Machine-learning estimates for real and hypothetical materials (not calculations):

According to ML-r2SCAN, TiMn<sub>2</sub>VPd<sub>6</sub>Pt (space group P2/m) has a compressional wave velocity of 4.97 km/s.
According to ML-r2SCAN, SrTi<sub>3</sub>MnGa<sub>2</sub>Co<sub>2</sub> (space group I-4m2) has a compressional wave velocity of 5.05 km/s.
At the ML-r2SCAN level, Mo<sub>12</sub>Pt<sub>3</sub>Al (space group Pmmm) shows a compressional wave velocity of 6.01 km/s.
According to ML-r2SCAN, V<sub>2</sub>MnCo<sub>3</sub>In<sub>2</sub> (space group Pn-3m) has a compressional wave velocity of 5.38 km/s.
At the ML-r2SCAN level, ScNi<sub>2</sub>Cu (space group I4/mmm) shows a compressional wave velocity of 5.53 km/s.
According to ML-r2SCAN, Ni<sub>2</sub>Zn<sub>3</sub>Si (space group Fd-3m) has a compressional wave velocity of 5.72 km/s.
At the ML-r2SCAN level, YAlCuNi<sub>5</sub>Se<sub>2</sub> (space group P4/mmm) shows a compressional wave velocity of 4.88 km/s.
According to ML-r2SCAN+U, W<sub>2</sub>(PO<sub>4</sub>)<sub>3</sub> (space group R-3) has a compressional wave velocity of 5.06 km/s.
According to ML-r2SCAN, NaBiRhO<sub>6</sub> (space group P-31c) has a compressional wave velocity of 4.17 km/s.
According to ML-r2SCAN, CePdSn (space group P6<sub>3</sub>/mmc) has a compressional wave velocity of 3.81 km/s.
According to ML-r2SCAN, Ti<sub>4</sub>GaSn (space group C2/m) has a compressional wave velocity of 5.94 km/s.
At the ML-r2SCAN level, hexagonal Y3Mg3TmGe2 (yttrium magnesium thulium germanide) (space group P-62m, hexagonal) shows a compressional wave velocity of 4.96 km/s.
According to ML-r2SCAN, Sc9Mn3SiSb7 (space group Pbam) has a compressional wave velocity of 4.87 km/s.
According to ML-r2SCAN+rVV10, S<sub>8</sub>H<sub>8</sub>Cl<sub>2</sub>NiO<sub>4</sub> (space group I4<sub>1</sub>22) has a compressional wave velocity of 3.87 km/s.
According to ML-r2SCAN+rVV10, La<sub>6</sub>Ge<sub>3</sub>SeS<sub>2</sub> (space group P4/mmm) has a compressional wave velocity of 4.51 km/s.
According to ML-r2SCAN, Pd<sub>2</sub>PtS<sub>4</sub> (space group Imma) has a compressional wave velocity of 4.60 km/s.
According to ML-r2SCAN+U, Sr<sub>4</sub>NdMn<sub>5</sub>O<sub>15</sub> (space group C2/m) has a compressional wave velocity of 7.62 km/s.
According to ML-r2SCAN, ZrTaSiBO<sub>8</sub> (space group I-4m2) has a compressional wave velocity of 8.39 km/s.
At the ML-r2SCAN level, Na2HgO2 (space group I4122) shows a compressional wave velocity of 3.62 km/s.
According to ML-r2SCAN, Sr<sub>2</sub>GaSnS<sub>5</sub> (space group Cmc2<sub>1</sub>) has a compressional wave velocity of 4.35 km/s.
According to ML-r2SCAN, PuZrO<sub>4</sub> (space group P-1) has a compressional wave velocity of 5.73 km/s.
According to ML-r2SCAN, ZrSc<sub>2</sub>GaN (space group P4/mmm) has a compressional wave velocity of 6.92 km/s.
At the ML-r2SCAN+U level, SrPoS<sub>3</sub> (space group P2<sub>1</sub>/m) shows a compressional wave velocity of 3.81 km/s.
At the ML-r2SCAN level, Sr<sub>6</sub>SiO<sub>8</sub> (space group Fm-3m) shows a compressional wave velocity of 6.14 km/s.
At the ML-r2SCAN+rVV10 level, Sr<sub>4</sub>V<sub>2</sub>O (space group Cmce) shows a compressional wave velocity of 3.72 km/s.
At the ML-r2SCAN level, Ba<sub>3</sub>Ta<sub>2</sub>Sn<sub>2</sub> (space group Immm) shows a compressional wave velocity of 2.88 km/s.
According to ML-r2SCAN+rVV10, Li<sub>6</sub>ZnFeCoBS<sub>8</sub> (space group C2) has a compressional wave velocity of 5.52 km/s.
According to ML-r2SCAN+rVV10, Y<sub>12</sub>Ta<sub>2</sub>PSe<sub>6</sub> (space group P4/mmm) has a compressional wave velocity of 4.63 km/s.
According to ML-r2SCAN, SrAu<sub>4</sub>As<sub>6</sub> (space group C2/c) has a compressional wave velocity of 3.20 km/s.
At the ML-r2SCAN level, Li<sub>2</sub>Th<sub>2</sub>Zn<sub>15</sub> (space group R-3m) shows a compressional wave velocity of 4.44 km/s.
According to ML-r2SCAN+rVV10, orthorhombic Rb2CeCl5 (rubidium cerium chloride) (space group Pnma, orthorhombic) has a compressional wave velocity of 3.28 km/s.
According to ML-r2SCAN, Hf<sub>4</sub>Ru<sub>3</sub>Al (space group R-3m) has a compressional wave velocity of 4.80 km/s.